{"compound": "Nb₁₃H₁₅N₃O₂", "space_group": "P2₁/m, No. 11", "method": "ML-hybrid DFT (HSE06)", "predicted band-gap energy [eV]": 0.0}
{"compound": "Ag₂MgSnS₄", "space_group": "I4̄2m, No. 121", "method": "ML-DD-r2SCANH with spin-orbit coupling", "predicted band-gap energy [eV]": 2.1}
{"compound": "Sr₈As₅H", "space_group": "I4̄, No. 82", "method": "ML-hybrid DFT (HSE06)", "predicted band-gap energy [eV]": 2.0}
{"compound": "GaSCl", "space_group": "Pnma", "method": "ML-DD-r2SCANH with spin-orbit coupling", "predicted band-gap energy [eV]": 5.4}